Crystal & Symmetry & System & Theory & Remark & Result \\
\hline
MgMoN$_2$ & P6$_3$/mmc & aluminum incorporated on the magnesium sublattice, in the growth limit that most favours this defect & ML-r²SCAN with HSE06 band edges & further charges may be stable & formation energy for E$_F$ in the middle of the band gap 0.92 eV \\
Y$_3$InO$_6$ & R-3 & carbon interstitial & an ML model of the study of a defect (r²SCAN, against HSE06's band edges) & further charges may be stable & defect formation energy (DFE) with E$_F$ at the center of the band gap, under defect-favoring growth conditions 4.62 eV \\
Bi4O4Se3 & Amm2 & C on Bi's site & an ML model of the study of a defect (r²SCAN, against HSE06's band edges) & further charges may be stable & defect formation energy (DFE) with E$_F$ at the center of the band gap, under defect-favoring growth conditions 3.40 eV \\
Zn$_2$Si$_2$As$_3$P & C2 & carbon incorporated on the phosphorus sublattice, in the growth limit that most favours this defect & ML-r²SCAN with HSE06 band edges & further charges may be stable & formation energy for E$_F$ in the middle of the band gap 1.42 eV \\
LaAs$_3$O$_9$ & Pnma & strontium incorporated on the lanthanum sublattice & an ML model of the study of a defect (r²SCAN, against HSE06's band edges) & further charges may be stable & defect formation energy (DFE) with E$_F$ at the center of the band gap, under defect-favoring growth conditions 0.74 eV \\
hexagonal AlZnLa$_3$S$_7$ & P6$_3$, no. 173 & $\mathrm{In_{Zn}}$, in the growth regime where the defect forms most readily & ML-r²SCAN with HSE06 band edges & further charges may be stable & formation energy for E$_F$ in the middle of the band gap 0.50 eV \\
CaBeS$_2$ & P-4m2 & calcium vacancy, in the growth limit that most favours this defect & ML-r²SCAN with HSE06 band edges & further charges may be stable & formation energy for E$_F$ in the middle of the band gap 0.49 eV \\
Ba$_3$PuO$_6$ & P2$_1$/c & aluminum incorporated on the oxygen sublattice & an ML model of the study of a defect (r²SCAN, against HSE06's band edges, with one trapped carrier's self-interaction removed) & further charges may be stable & defect formation energy (DFE) with E$_F$ at the center of the band gap, under defect-favoring growth conditions 4.52 eV \\
LuNbO4 & C2/c & interstitial Li, in the growth that favours it most & ML-r²SCAN with HSE06 band edges & further charges may be stable & formation energy for E$_F$ in the middle of the band gap -0.20 eV \\
Bi$_6$CrO$_{12}$ & R-3 & oxygen interstitial, in the growth limit that most favours this defect & ML-r²SCAN+rVV10 with HSE06 band edges & further charges may be stable & formation energy for E$_F$ in the middle of the band gap 1.24 eV \\
Sr$_2$SnS$_4$ & Ama2 & phosphorus incorporated on the sulfur sublattice, in the growth limit that most favours this defect & ML-r²SCAN+rVV10 with HSE06 band edges & further charges may be stable & formation energy for E$_F$ in the middle of the band gap 2.09 eV \\
MgTe & Fm-3m & yttrium incorporated on the magnesium sublattice, in the growth limit that most favours this defect & ML-r²SCAN with HSE06 band edges & further charges may be stable & formation energy for E$_F$ in the middle of the band gap -0.71 eV \\